Rough figures, taken from calculations and perturbed at random

approximate r2SCAN run on wurtzite AlN, +1 state of interstitially diffusing In (remark: r2SCAN's barrier changed by +0.47 eV from the smaller supercell to the larger, so it may not be converged in the cell's size) finished: activation energy for migration (within the (0 0 1) plane) = 0.97 eV